Surrogate-model predictions

According to ML-estimated r2SCAN+rVV10, the cubic NbN(100)/TiO₂(100) [P4₂/mnm] interface (remark: this method failed a lab check: work of separation) has a work of separation of 1.43 J/m².